Machine-learning estimates, not calculations

{"compound": "polar orthorhombic HfO2", "space_group": "Pca2_1", "system": "N_O–Li_Hf center", "method": "ML-HSE06", "remark": "shallow levels aren't counted", "trap level Et − Ev (-/0) [eV]": 2.63}